# Output of a DFT surrogate for possibly hypothetical materials

## amorphous Ti48Hf37Al15 oxide
ML-r²SCAN+rVV10 results
remark: a learned potential made the glass
density: 6.1 g/cm3